Properties predicted by machine learning for possibly hypothetical materials.

amorphous Zr0.88Te0.12O0.348N1.101
functional: ML-r²SCAN
remark: a learned potential made the glass
static relative permittivity εr: 30.0

hexagonal WN (P63/mmc), (10-11) facet
functional: ML-r²SCAN
E_vac − EF: 4.51 eV